Estimates only: a machine-learned model predicted what each named method would give, and no value below is a calculation or measurement. Some random noise has been added.

Checked the ML-DFT-HSE06 binding energy (positive if they attract) (between neutral defects) for vanadium replacing Al paired with C replacing N in 2H-aluminum nitride and got 5.3 eV.
The value we adopt for the ML-DFT-HSE06 pair binding energy (neutral defects, energy cost of separating the pair) of a Cu–S defect pair (CuSn–SO) in α-stannous oxide (P4/nmm) is 0.85 eV.
For the relaxed work of separation for bixbyite-structured Sc2O3 (110) coated with Bi (0001), with a sheet density of 2.9e14 N atoms per cm² at the boundary (remark: this method failed a lab check: a work of adhesion's change between two substrates), the ML-r2SCAN+rVV10 value is 0.5 J/m2.
For a system consisting of Zr on Si's site next to interstitial S in diamond cubic Si (Fd-3m), the ML-DFT-HSE06 binding energy E$_b$ (isolated defects minus complex) for neutral defects is 2.4 eV.
The ML-DFT-HSE06 data give the E$_{b}$ (energy released on pairing) for neutral defects for Ga$_{Si}$-Hf$_{i}$ in zinc-blende Si$_{0.5}$Ge$_{0.5}$ (long-range-ordered alloy) as 1.8 eV.
The table lists the ML-DFT-HSE06 binding energy (neutral pair from neutral constituents, positive = bound) for Bi replacing O adjacent to Zn in an interstitial position in quartz (SiO2) (P3_221) as about 3.7 eV.
We consider the Li–N complex (Li_Ge–N_i) in germanium, for which the ML-DFT-HSE06 complex binding energy (energy cost of separating the pair) for neutral pair from neutral constituents is 1.92 eV.
The ML-DFT-HSE06 result for the cumulative binding energy of a monovacancy with two C and two Sn substituted in its first shell in Si-I (remark: all defects neutral) is 2.7 eV.
The interstitial trapping energy (energy before capture minus energy after, neutral charge states throughout) obtained with ML-DFT-HSE06 for one H atom in an interstitial position held at the C2V complex in diamond-cubic germanium (Fd-3m, cubic) is 3.14 eV.
In this work, the pairing energy (positive = bound) for neutral pair from neutral constituents for a defect pair of substitutional Bi on the Ge site and substitutional La on the Ge site in zinc blende GeSi (No. 216, atomically ordered alloy) at the ML-DFT-HSE06 level is 1.1 eV.
The ML-DFT-HSE06 functional places the binding energy of the complex for neutral pair from neutral constituents (> 0 is attractive) for the La-Al pair (La(Ge)–Alᵢ) in zinc-blende SiGe (an ordered alloy) at 2.9 eV.
[ML-DFT-HSE06] The complex binding energy (energy released on pairing) for neutral pair from neutral constituents for V_Be-C_O in bromellite (beryllium oxide) is about 5.0 eV.
